Calculated results with some random noise added

approximate HSE06 gives substitutional Mg on the Si sublattice in beta-Si3N4 (P63/m) a location of ε(-1/-2) above the valence band edge of 1.1 eV.
approximate HSE06 gives a vacancy of Si next to interstitial F in SiGe, ordered as zinc blende (the real alloy is random) (remark: v_Si–F_i(0) can rearrange into a lower defect; F_i(+1) can rearrange into a lower defect; F_i can rearrange into a lower defect) a charge-conserving binding energy for v_Si(-1) + F_i(+1) → v_Si–F_i(0) of 1.59 eV.
approximate HSE06 gives the first-neighbour pair formed by Hf on the In sublattice and Si on the In sublattice in c-In2O3 a pair binding energy (Hf_In(+1) + Si_In(+1) → Hf_In–Si_In(+2)) of -0.18 eV.
approximate HSE06 predicts that a single C atom replacing O adjacent to substitutional Ga on the Si site in α-quartz SiO2 (P3221) (remark: C_O–Ga_Si(-3) may not be converged; C_O–Ga_Si can rearrange into a lower defect) has a position of the -2/-3 level above the VBM of 6.58 eV.
approximate HSE06 predicts that a H_i interstitial in diamond-cubic Ge (Fd-3m) has a +1/-1 level relative to the VBM of 0.32 eV.
approximate HSE06 predicts that Sc replacing an Al atom beside Hf replacing an Al atom in wurtzite AlN (P63mc) has a transition level above valence band (0/-1) of 5.19 eV.
approximate HSE06 predicts that Nb on the Zr sublattice immediately neighbouring Sr at a site normally held by Zr in baddeleyite (ZrO2) (remark: the host may rearrange around Nb_Zr–Sr_Zr(+2); a lower state of Nb_Zr–Sr_Zr(+2) may be missing; the host may rearrange around Nb_Zr–Sr_Zr(+1)) has a transition level above valence band (+2/+1) of 0.29 eV.
approximate HSE06 gives the Al-on-Hf substitution directly beside substitutional Al on the Hf site in HfO2 (Pca21) (remark: the host may rearrange around Al_Hf–Al_Hf(0)) a binding energy of the pair in charge state 0 of 1.69 eV.
approximate HSE06 predicts that a nearest-neighbor pair of a vacant O site and a vacant In site in crystalline InGaZnO4, with Ga and Zn ordered in rows (remark: the host may rearrange around v_In(0)) has a binding energy (positive if they attract) (between neutral defects) of 4.67 eV.
approximate HSE06 gives the nearest-neighbour pair of the Sr vacancy and F substituting for O in tetragonal SrTiO3 (remark: sensitive to the host's soft mode; the perfect host can distort, which the reference lacks) an energy released by the reaction F_O(+1) + v_Sr(-2) → F_O–v_Sr(-1) of 0.15 eV.
approximate HSE06 predicts that an O atom at an interstitial site in bixbyite Y2O3 has a +1/0 ionization level above the VBM of 0.85 eV.
approximate HSE06 gives the first-neighbour pair formed by the Si-on-Al substitution and the Hf-on-Al substitution in α-Al2O3 a binding energy (positive if they attract) (Hf_Al(+1) + Si_Al(-1) → Hf_Al–Si_Al(0)) of 2.74 eV.
approximate HSE06 predicts that Pd_i in the +2 charge state in rhombohedral LiTaO3 (unpaired electrons: 2) (remark: If the spin changes on the way, to 0 unpaired electrons, the barrier in r2SCAN could be as low as 1.75 eV; If the spin changes on the way, to 0 unpaired electrons, the barrier in HSE06 could be as low as 1.71 eV) has a migration enthalpy (in all three dimensions) of 2.05 eV.
approximate r2SCAN predicts that F(i) in ZrN (Fm-3m) (rock-salt) has a hopping barrier for long-range diffusion (in all three dimensions) of 2.05 eV.
approximate HSE06 predicts that the nearest-neighbour configuration of the Ga vacancy and the As_N substitutional defect in wurtzite GaN (remark: As_N–v_Ga can rearrange into a lower defect) has an energy lowering upon pairing, As_N(0) + v_Ga(-3) → As_N–v_Ga(-3) of 2.25 eV.
approximate HSE06 predicts that Al occupying one Hf site and one Sc atom in place of a host Hf atom side by side in HfZrO4 (Pc) (an ordered alloy) (remark: the host may rearrange around Al_Hf–Sc_Hf(0)) has a neutral complex dissociation energy of 1.32 eV.
approximate HSE06 gives an Al atom occupying a Si site in zircon-type HfSiO4 a (0/-1) level measured from the valence band maximum of 0.9 eV.
approximate HSE06 predicts that the interstitial H atom, q = -1 in WS2 (bulk 2H) (remark: r2SCAN's barrier changed by -0.10 eV from the smaller supercell to the larger, so it may not be converged in the cell's size) has a migration barrier (within the (0 0 1) plane) of 0.96 eV.
approximate HSE06 gives Al on Si's site next to a vacancy of N in orthorhombic Si2N2O (remark: Al_Si–v_N can rearrange into a lower defect; v_N can rearrange into a lower defect) a binding energy when E_F lies at the conduction band's bottom of -0.98 eV.
approximate HSE06 predicts that Zn_int^0 in Si (Fd-3m) (diamond-cubic) has an activation energy for migration (in all three dimensions) of 1.03 eV.
approximate HSE06 predicts that substitutional N on the B sublattice paired with Si at a B site in bulk hexagonal BN (remark: the host may rearrange around N_B–Si_B(0)) has a (+1/0) level measured from the valence band maximum of 2.71 eV.
approximate HSE06 predicts that Sb in place of one Sn atom next to Zn in place of one Sn atom in rutile SnO2 (P42/mnm) (remark: the host may rearrange around Zn_Sn(+2)) has a binding energy for E_F pinned at the valence band's top of -0.38 eV.
approximate HSE06 predicts that the Sn_Ga-H_i complex in zinc-blende GaAs has a complex binding energy with E_F at the valence band's top of -0.54 eV.
approximate HSE06 predicts that B on Si's site next to interstitial C in 4H-SiC has a thermodynamic 0/-1 level above the valence band of 2.96 eV.
approximate r2SCAN gives interstitial Ru atoms in charge state 0 in zinc-blende ZnSe (unpaired electrons: 2) a kinetic barrier to long-range diffusion (in all three dimensions) of 1.24 eV.
approximate r2SCAN predicts that F in interstitial configuration carrying total charge -1 in MgO (Fm-3m) (rock-salt) has a migration enthalpy (in all three dimensions) of 0.96 eV.
approximate HSE06 predicts that a complex of O at a S site and Se substituting for S in 2H-MoS2 has a fixed-charge binding energy for O_S(0) + Se_S(0) → O_S–Se_S(0) of 0.06 eV.
approximate HSE06 predicts that the C interstitial directly beside the Ge-on-C substitution in diamond has a binding energy, neutral complex from neutral partners of 1.25 eV.
approximate HSE06 predicts that a nearest-neighbor pair of interstitial hydrogen and zinc on the indium site in zinc-blende InP has a binding energy for all-neutral constituents of 2.48 eV.
approximate HSE06 predicts that a Si_Ga substitution beside a Ca atom occupying a Ga site in monoclinic Ga2O3 has a binding energy for Ca_Ga(-1) + Si_Ga(+1) → Ca_Ga–Si_Ga(0) of 0.97 eV.
approximate HSE06 gives one Y atom in place of a host Sn atom with the In-on-Sn substitution as its nearest neighbour in tetragonal SnO a binding energy, neutral complex from neutral partners of 0.85 eV.
approximate HSE06 gives H at an interstitial site in the first coordination shell of Cu on the Zn sublattice in wurtzite ZnO (P63mc) a binding energy for E_F pinned at the conduction band's bottom of 1.18 eV.